Predictions of a model fitted to DFT for real and hypothetical materials (not first-principles results):

When In3AsS6 [P21/m] is calculated with ML-r2SCAN+rVV10, the isotopically pure average lattice thermal conductivity at room temperature (r2SCAN, BTE) is 1.0 W/(m·K).
We ran ML-r²SCAN on PbMg2(SiO4)2 [P1] (at 300 K) and found that its κ_L (isotopically pure) is 5 W/(m·K).
When PtSnO [R3] (temperature: 300) is calculated with ML-r²SCAN, the isotopically pure average lattice thermal conductivity at room temperature (r2SCAN, BTE) is 10 W/(m·K).
We ran ML-r2SCAN+rVV10 on YVO4 [I4_1/a, no. 88] and found that its isotopically pure average lattice thermal conductivity at room temperature (r2SCAN, BTE) is 8 W/(m·K).
We ran ML-r2SCAN+rVV10 on Ca4ZrAs4 [P4_2/nmc, no. 137] (at T = 300 K) and found that its κ_L (isotopically pure) is 2.7 W/(m·K).
When ZrNiSn [F-43m, no. 216] (temperature: 300) is calculated with ML-r²SCAN, the isotopically pure average lattice thermal conductivity at room temperature (r2SCAN, BTE) is 20 W/(m·K).
When ErZn3In2Ga3O12 [P1, no. 1] (at T = 300 K) is calculated with ML-r²SCAN, the κ_L (isotopically pure) is 9 W/(m·K).
When SrPdSc2O6 [P21/c] (at 300 K) is calculated with ML-r²SCAN, the κ_L (isotopically pure) is 3 W/(m·K).
We ran ML-r2SCAN+rVV10 on ScH2Br [R-3m, no. 166] (at T = 300 K) and found that its κ_L (isotopically pure) is 8 W/(m·K).
When AlO(OH) [Pmn21] is calculated with ML-r²SCAN, the isotopically pure average lattice thermal conductivity at room temperature (r2SCAN, BTE) is 31 W/(m·K).
When Ra2PbO4 [I4/mmm] (at 300 K) is calculated with ML-r²SCAN, the κ_L (isotopically pure) is 2.8 W/(m·K).
We ran ML-r²SCAN on PbThSi10Rh2Se6S10 [P-1, no. 2] and found that its isotopically pure average lattice thermal conductivity at room temperature (r2SCAN, BTE) is 1.0 W/(m·K).